ML-r²SCAN predicts that Zr2CP [R3m] has a ρλ along the worst axis of 45.9 ×10⁻¹⁶ Ω m².